* NaCaBiO4 (P4122): ML-DD-r2SCANH with spin-orbit coupling predicted band gap E<sub>g</sub> 4.25 eV
* C10H8ClN (Pca21): ML-DFT-HSE06 predicted band gap E<sub>g</sub> 3.99 eV
* CaHgSe2 (Pna21): ML-DFT-HSE06 predicted band gap E<sub>g</sub> 2.18 eV
* YInSe<sub>2</sub> (#166): ML-DFT-HSE06 predicted band gap E<sub>g</sub> 1.08 eV
* Ra2Li4CoN3 (I-4): ML-G0W0 with spin-orbit coupling predicted band gap E<sub>g</sub> 0.99 eV
* Sc<sub>6</sub>SiSe<sub>5</sub> (#12): ML-DFT-HSE06 predicted band gap E<sub>g</sub> 0.00 eV
* triclinic KRb2Pa2VSe9 (P-1): ML-DFT-HSE06 predicted band gap E<sub>g</sub> 1.05 eV
* Sn<sub>8</sub>O<sub>7</sub>S (#2): ML-DD-r2SCANH with spin-orbit coupling predicted band gap E<sub>g</sub> 2.09 eV